Task: estimate the ML-r²SCAN result for Rh3In2S2 [R-3m].
Answer: spectral extent of optical hyperbolicity 0.000 eV

Q: What does ML-r²SCAN give for rhombohedral Al2 Ca3 La1 Sr2 [R3m, #160]?
A: The spectral extent of optical hyperbolicity is 0.000 eV.

Q: What does ML-r²SCAN give for Mg4Rh [I4/m]?
A: The spectral extent of optical hyperbolicity is 0.000 eV.

Task: estimate the ML-r2SCAN+rVV10 result for MgBi3 [Imm2].
Answer: spectral extent of optical hyperbolicity 0.000 eV

Task: estimate the ML-r²SCAN result for orthorhombic Mn1 Os3 Re2 [Ama2, #40].
Answer: spectral extent of optical hyperbolicity 0.000 eV

Task: estimate the ML-r2SCAN+rVV10 result for hexagonal Bi5 Cu1 Nd3 [P6<sub>3</sub>/mcm, #193].
Answer: spectral extent of optical hyperbolicity 0.000 eV

Q: What does ML-r²SCAN give for orthorhombic Cr1 Nb1 Rh6 Zr8 [Pmmm, #47]?
A: The spectral extent of optical hyperbolicity is 0.000 eV.

Task: estimate the ML-r²SCAN result for Al6In6Fe10PdRh [Cmmm].
Answer: spectral extent of optical hyperbolicity 0.000 eV

Task: estimate the ML-r²SCAN result for tetragonal B4 Cr1 Ge1 [I4/mmm, #139].
Answer: spectral extent of optical hyperbolicity 0.000 eV

Task: estimate the ML-r²SCAN result for Sc3Ca4Mg2 [P-3m1].
Answer: spectral extent of optical hyperbolicity 0.000 eV

Task: estimate the ML-r²SCAN result for HfAg2Zn10 [Fmmm].
Answer: spectral extent of optical hyperbolicity 0.000 eV

Q: What does ML-r²SCAN give for orthorhombic Au6 Sc1 Zn5 [Cmmm, #65]?
A: The spectral extent of optical hyperbolicity is 0.000 eV.